Machine-learning estimates, not calculations

Calculations on O on As's site next to interstitial Be in zinc-blende GaAs (F-43m) with surrogate HSE06 yield a pair binding energy for a Fermi level at the valence band's top of -0.03 eV.
Calculations on Fe occupying one Cu site next to interstitial Fe in cuprite (Cu2O) with ML-estimated HSE06 yield a binding energy for E_F pinned at the valence band's top of -0.59 eV.
Calculations on interstitial Sn with charge 0 in zinc-blende AlAs with surrogate r2SCAN yield a migration enthalpy of 1.01 eV.
With ML-HSE06, we obtain for the nearest-neighbour pair of substitutional Zn on the Ge site and Ga substituting for Ge in diamond-cubic Ge (Fd-3m) a binding energy (positive if they attract) (Fermi level at mid-gap) of -0.75 eV.